amorphous hafnium calcium silicon oxide (Ca/(Hf+Ca+Si) = 0.36, Si/(Hf+Ca+Si) = 0.22) by ML-r2SCAN+rVV10 (remark: a learned potential made the glass) => formation energy -3.46 eV/atom
amorphous SiN (atomic ratio Si:N = 64:36, density 2.385 g/cm³) by ML-r2SCAN+rVV10 (remark: a learned potential made the glass) => formation energy -0.49 eV/atom
amorphous Pd67La33 oxide by ML-r2SCAN+rVV10 (remark: a learned potential made the glass) => formation energy -1.85 eV/atom
amorphous germanium aluminum zirconium oxide (Al/(Ge+Al+Zr) = 0.39, Zr/(Ge+Al+Zr) = 0.15) by ML-r2SCAN+rVV10 (remark: a learned potential made the glass) => formation energy -2.54 eV/atom
amorphous Ge25As30Te30S15 by ML-r2SCAN+rVV10 (remark: a learned potential made the glass) => formation energy 0.02 eV/atom
amorphous In6Hf50Se44 by ML-r2SCAN+rVV10 (remark: a learned potential made the glass) => formation energy -0.99 eV/atom
amorphous Si38Y36Ti26 oxide by ML-r2SCAN+rVV10 (remark: a learned potential made the glass) => formation energy -3.40 eV/atom
amorphous Bi–Sb–Se (12 at.% Bi, 5 at.% Sb and 83 at.% Se) by ML-r2SCAN+rVV10 (remark: a learned potential made the glass) => formation energy -0.02 eV/atom
amorphous Ag–Al–Se (28 at.% Ag, 2 at.% Al and 70 at.% Se) by ML-r2SCAN+rVV10 (remark: a learned potential made the glass) => formation energy 0.00 eV/atom
amorphous Si41Ni24Mg9Co26 by ML-DFT-r2SCAN (remark: a learned potential made the glass) => formation energy -0.28 eV/atom
amorphous Fe76H24 at 1.967 g/cm³ by ML-r2SCAN+rVV10 (remark: a learned potential made the glass) => formation energy 0.16 eV/atom
amorphous Zn-Mg-O (cation ratio Zn:Mg = 82:18) by ML-r2SCAN+rVV10 (remark: a learned potential made the glass) => formation energy -1.75 eV/atom
amorphous Si76Sr20Ca4 oxide by ML-r2SCAN+rVV10 (remark: a learned potential made the glass) => formation energy -3.08 eV/atom
amorphous Ge–As–Se (56 at.% Ge, 28 at.% As and 16 at.% Se) by ML-r2SCAN+rVV10 (remark: a learned potential made the glass) => formation energy 0.06 eV/atom
amorphous hafnium germanium aluminum lanthanum oxide (Ge/(Hf+Ge+Al+La) = 0.14, Al/(Hf+Ge+Al+La) = 0.11, La/(Hf+Ge+Al+La) = 0.06) by ML-r2SCAN+rVV10 (remark: a learned potential made the glass) => formation energy -3.40 eV/atom
amorphous AlHfON (37 at.% Al, 7.6 at.% Hf, 24.9 at.% O and 30.5 at.% N) by ML-r2SCAN+rVV10 (remark: a learned potential made the glass) => formation energy -2.21 eV/atom
amorphous In–Ge–Te (33 at.% In, 20 at.% Ge and 47 at.% Te) by ML-r2SCAN+rVV10 (remark: a learned potential made the glass) => formation energy -0.15 eV/atom
amorphous Sn–Ge–Se (12 at.% Sn, 38 at.% Ge and 50 at.% Se) by ML-r2SCAN+rVV10 (remark: a learned potential made the glass) => formation energy -0.18 eV/atom
amorphous Hf34Ni49Si17 by ML-DFT-r2SCAN (remark: a learned potential made the glass) => formation energy -0.53 eV/atom
amorphous silicon aluminum boron oxide (Al/(Si+Al+B) = 0.08, B/(Si+Al+B) = 0.04) by ML-r2SCAN+rVV10 (remark: a learned potential made the glass) => formation energy -2.96 eV/atom
amorphous aluminum hafnium barium oxide (Hf/(Al+Hf+Ba) = 0.07, Ba/(Al+Hf+Ba) = 0.04) by ML-r2SCAN+rVV10 (remark: a learned potential made the glass) => formation energy -3.27 eV/atom
amorphous Ni64Zn19Hf11Ta6 oxide by ML-r2SCAN+rVV10 (remark: a learned potential made the glass) => formation energy -2.01 eV/atom
amorphous Fe–Ti–Al–B (49 at.% Fe, 24 at.% Ti, 7 at.% Al and 20 at.% B) by ML-DFT-r2SCAN (remark: a learned potential made the glass) => formation energy -0.11 eV/atom
amorphous hafnium lutetium oxide (Lu/(Hf+Lu) = 0.14) by ML-r2SCAN+rVV10 (remark: a learned potential made the glass) => formation energy -3.75 eV/atom
amorphous Zn65Si35 oxide by ML-r2SCAN+rVV10 (remark: a learned potential made the glass) => formation energy -2.19 eV/atom
amorphous Zr–Ti–Ni (50 at.% Zr, 33 at.% Ti and 17 at.% Ni) by ML-DFT-r2SCAN (remark: a learned potential made the glass) => formation energy -0.02 eV/atom
amorphous Ge–Sb–Se (39 at.% Ge, 22 at.% Sb and 39 at.% Se) by ML-r2SCAN+rVV10 (remark: a learned potential made the glass) => formation energy -0.05 eV/atom
amorphous Ta–P–Te (9 at.% Ta, 29 at.% P and 62 at.% Te) by ML-r2SCAN+rVV10 (remark: a learned potential made the glass) => formation energy 0.05 eV/atom
amorphous Ge67Al33 oxide by ML-r2SCAN+rVV10 (remark: a learned potential made the glass) => formation energy -2.15 eV/atom
amorphous Ge–Si–Te (28 at.% Ge, 42 at.% Si and 30 at.% Te) by ML-r2SCAN+rVV10 (remark: a learned potential made the glass) => formation energy 0.13 eV/atom
amorphous niobium tantalum titanium germanium oxide (Ta/(Nb+Ta+Ti+Ge) = 0.19, Ti/(Nb+Ta+Ti+Ge) = 0.14, Ge/(Nb+Ta+Ti+Ge) = 0.11) by ML-r2SCAN+rVV10 (remark: a learned potential made the glass) => formation energy -2.82 eV/atom
amorphous Al81Ti19 oxynitride with 50% N by ML-r2SCAN+rVV10 (remark: a learned potential made the glass) => formation energy -2.27 eV/atom